{"compound": "K2PtBr6 (potassium hexabromoplatinate)", "space_group": "Fm-3m, no. 225", "method": "ML-r2SCAN with spin–orbit coupling", "spin-splitting coefficient αVB [eV Å]": 0.000}
{"compound": "Ba3Zn15Cr3Ga2Ir8", "space_group": "I4/mmm, no. 139", "method": "ML-r²SCAN", "universal anisotropic index": 0.7}